{"compound": "barium nickel carbide (Ba3Ni2C6)", "space_group": "R-3m", "method": "ML-r²SCAN+rVV10", "E_coh [eV atom⁻¹]": 5.8}
{"compound": "strontium copper silicide (Sr2Cu2Si3)", "space_group": "Cmcm", "method": "ML-r2SCAN meta-GGA", "E_coh [eV atom⁻¹]": 4.0}
{"compound": "La2Sc2CuNiAs2", "space_group": "P1", "method": "ML-r2SCAN meta-GGA", "E_coh [eV atom⁻¹]": 4.8}
{"compound": "Ti2In2TeS6", "space_group": "C2/m", "method": "ML-r2SCAN meta-GGA", "E_coh [eV atom⁻¹]": 4.1}
{"compound": "HfAl6V6GeC2", "space_group": "P4/mmm", "method": "ML-r²SCAN+rVV10", "E_coh [eV atom⁻¹]": 5.3}
{"compound": "Co5SiP2", "space_group": "Amm2", "method": "ML-r²SCAN+rVV10", "E_coh [eV atom⁻¹]": 5.0}
{"compound": "Ir2O4I5", "space_group": "P1", "method": "ML-r²SCAN+rVV10", "E_coh [eV atom⁻¹]": 3.5}
{"compound": "intermetallic Y2Ir3PdAl4", "space_group": "P-4m2", "method": "ML-r2SCAN meta-GGA", "E_coh [eV atom⁻¹]": 5.8}
{"compound": "scandium zinc fluoride (Sc2ZnF2)", "space_group": "P4/mbm", "method": "ML-r2SCAN meta-GGA", "E_coh [eV atom⁻¹]": 4.6}
{"compound": "intermetallic Li3In3Sn5", "space_group": "P63mc", "method": "ML-r²SCAN+rVV10", "E_coh [eV atom⁻¹]": 2.9}
{"compound": "strontium manganese silicide (SrMn3Si2)", "space_group": "P63/mmc", "method": "ML-r2SCAN meta-GGA", "E_coh [eV atom⁻¹]": 3.8}
{"compound": "BePd2S3", "space_group": "P21/m", "method": "ML-r²SCAN+rVV10", "E_coh [eV atom⁻¹]": 4.3}
{"compound": "thallium rhodium oxide (TlRh3O5)", "space_group": "P21/m", "method": "ML-r²SCAN+rVV10", "E_coh [eV atom⁻¹]": 4.7}
{"compound": "LiCa3Sb4", "space_group": "Pm-3m", "method": "ML-r²SCAN+rVV10", "E_coh [eV atom⁻¹]": 3.3}
{"compound": "Hf2Ti3AuNi8", "space_group": "R-3m", "method": "ML-r2SCAN meta-GGA", "E_coh [eV atom⁻¹]": 5.2}
{"compound": "K3Sb3Se2S5", "space_group": "P-4m2", "method": "ML-r2SCAN meta-GGA", "E_coh [eV atom⁻¹]": 3.1}
{"compound": "Sc5Ge4Se14", "space_group": "P-1", "method": "ML-r²SCAN+rVV10", "E_coh [eV atom⁻¹]": 4.4}
{"compound": "ordered Na0.2Li0.8H", "space_group": "R-3m", "method": "ML-r2SCAN meta-GGA", "E_coh [eV atom⁻¹]": 2.3}
{"compound": "gadolinium radium hydride (Gd2RaH8)", "space_group": "Immm", "method": "ML-r2SCAN meta-GGA", "E_coh [eV atom⁻¹]": 3.1}
{"compound": "TiCuSn", "space_group": "I4/mmm", "method": "ML-r2SCAN meta-GGA", "E_coh [eV atom⁻¹]": 4.1}
{"compound": "calcium gold selenide (CaAuSe4)", "space_group": "Pna21", "method": "ML-r2SCAN meta-GGA", "E_coh [eV atom⁻¹]": 3.3}
{"compound": "nickel magnesium antimonide (Ni6MgSb)", "space_group": "P4mm", "method": "ML-r2SCAN meta-GGA", "E_coh [eV atom⁻¹]": 4.1}
{"compound": "intermetallic Ti5Au", "space_group": "Cmmm", "method": "ML-r2SCAN meta-GGA", "E_coh [eV atom⁻¹]": 4.6}
{"compound": "BeGa2GeP4", "space_group": "I-42m", "method": "ML-r²SCAN+rVV10", "E_coh [eV atom⁻¹]": 3.9}
{"compound": "YIrRhGe2", "space_group": "P4/nmm", "method": "ML-r2SCAN meta-GGA", "E_coh [eV atom⁻¹]": 5.8}
{"compound": "Rb2YAcSe4", "space_group": "P2/m", "method": "ML-r²SCAN+rVV10", "E_coh [eV atom⁻¹]": 4.7}
{"compound": "intermetallic Nd2Ni2Al", "space_group": "Immm", "method": "ML-r2SCAN meta-GGA", "E_coh [eV atom⁻¹]": 4.6}
{"compound": "bismuth gallium oxide (Bi3GaO6)", "space_group": "P21/c", "method": "ML-r2SCAN meta-GGA", "E_coh [eV atom⁻¹]": 4.1}
{"compound": "intermetallic Mg12Sc3Zn4Sn2", "space_group": "F-43m", "method": "ML-r2SCAN meta-GGA", "E_coh [eV atom⁻¹]": 2.3}
{"compound": "lanthanum holmium hafnium arsenide (La6Ho9Hf3As20)", "space_group": "Pmm2", "method": "ML-r²SCAN+rVV10", "E_coh [eV atom⁻¹]": 5.4}
{"compound": "Zn7Si18SeN12O10", "space_group": "P-1", "method": "ML-r2SCAN meta-GGA", "E_coh [eV atom⁻¹]": 5.3}
{"compound": "Ca16Sc8Co3", "space_group": "F222", "method": "ML-r2SCAN meta-GGA", "E_coh [eV atom⁻¹]": 2.9}